compound	space group	system	theory	remark	result
rhombohedral indium selenide (In₇Se₁₀)	R32	(011̄2) face, from the bulk band edges	ML-r2SCAN+rVV10	-	ionization energy 5.94 eV
Rh₃Pd gate on a-ZrO₂	-	-	ML-DFT (r2SCAN)	a learned potential made the glass	unrelaxed work of separation 1.53 J/m²
Mg3AsN	Cmcm	-	ML-DFT (r2SCAN)	-	formation energy -0.78 eV per atom
orthorhombic calcium nickel hydride (Ca₂NiH₄)	Pnma	-	ML-DFT (r2SCAN)	-	hole mass 2.80 m_e
rhombohedral K₂₄OS₇F₈ (32̄1̄2)	R3	-	ML-DFT (r2SCAN)	-	surface energy 0.30 J/m²
triclinic In₂FeTe₃Se (121)	P1	from the bulk band edges	ML-r2SCAN+rVV10	-	ionization energy 5.20 eV
amorphous Ta-doped SrO (22 cation % Ta)	-	-	ML-r2SCAN+rVV10	a learned potential made the glass	formation energy -3.14 eV/atom
Pd (001)/MgF₂ (110) (rutile type) interface	-	-	ML-r2SCAN+rVV10	this method failed a lab check	work of separation 0.64 J/m²
orthorhombic cesium barium tantalum oxide (CsBaTaO₄)	Pnma	-	ML-DFT (r2SCAN)	-	bulk modulus 41.7 GPa
rhombohedral La₃Rb₃GeS₉ (0001)	R3̄m	-	an ML model of the study of adsorption in HSE06 (starting from r2SCAN+rVV10's structures)	-	adsorption energy of CO by HSE06 -0.25 eV
monoclinic Mo₄In₃Cr₃Ba₈O₃₀	Pm	-	ML-DFT (r2SCAN)	-	formation energy -2.56 eV per atom
cubic Mn	Im3̄m	dilute limit of Rh doping	ML-DFT (r2SCAN)	-	heat of solution from its element -0.89 eV
orthorhombic scandium rhodium silicide (Sc₂Rh₃Si₅)	Ibam	Rh/Si site exchange, charge: 0	ML-DFT (r2SCAN)	-	energy to exchange two nearby atoms 1.25 eV
rhombohedral Ti₄ONH₂ (011̄8)	R3̄m	-	ML-r2SCAN+rVV10	-	work function 3.24 eV
rhombohedral lutetium rhodium oxide (LuRhO₃)	R32	-	ML-hybrid DFT (HSE06)	-	predicted band gap 3.01 eV
tetragonal strontium lanthanum zinc oxide (SrLa₂ZnO₅)	I4/mcm	-	ML-r2SCAN, quasi-harmonic to first order	-	mean linear thermal expansion at 300 K by r2SCAN 14.2 10⁻⁶/K